Predictions of a model fitted to DFT for materials that may not exist

With ML-r²SCAN and r²SCAN+rVV10, we obtain for Ca8Ag2SbAsSe4 in R-3m, no. 166 a static dielectric constant of 15.4.
With ML-r²SCAN and HSE06, we obtain for CuPtCl6 in P-1, no. 2 a static dielectric constant of 5.88.
Calculations on Sr2CoSbO6 in Fm-3m, no. 225 with ML-r2SCAN yield a static dielectric constant of 24.6.
With ML-r²SCAN+rVV10 and HSE06, we obtain for C8H10ZnI4O6S2 in P-1, no. 2 a static dielectric constant of 4.78.
With ML-r²SCAN+U and HSE06, we obtain for FeMoYO6 in P42nm a static dielectric constant of 50.7.
Calculations on Mg2CrO5 in C2/m, no. 12 with ML-r²SCAN and HSE06 yield a static dielectric constant of 7.7.
With ML-r²SCAN+D4, we obtain for SrTiWO7 in Cm, no. 8 a static dielectric constant of 19.1.
With ML-r2SCAN, we obtain for KNaW2O7 in Imma, no. 74 a static dielectric constant of 30.9.
Calculations on Ti2SnO5 in R3m, no. 160 with ML-r2SCAN yield a static dielectric constant of 47.7.
Calculations on La2NiSe2S2 in Fmmm with ML-r²SCAN and r²SCAN+rVV10 yield a static dielectric constant of 22.9.
With ML-r2SCAN, we obtain for Ba2ThPoO6 in R-3, no. 148 a static dielectric constant of 45.2.
Calculations on LiY(BCl4)4 in P-42m, no. 111 with ML-r²SCAN and r²SCAN+rVV10 yield a static dielectric constant of 4.21.
With ML-r2SCAN, we obtain for AlHfTaO6 in I-43m, no. 217 a static dielectric constant of 26.5.
Calculations on HgIn2Se4 (mercury indium selenide) in Pmm2, no. 25 with ML-r2SCAN yield a static dielectric constant of 14.0.
With ML-r²SCAN and r²SCAN+rVV10, we obtain for Sn10Ge5F36 in P4/mmm, no. 123 a static dielectric constant of 26.9.
Calculations on ZnC2Te2O6F6 in P-1 with ML-r²SCAN+rVV10 and HSE06 yield a static dielectric constant of 8.0.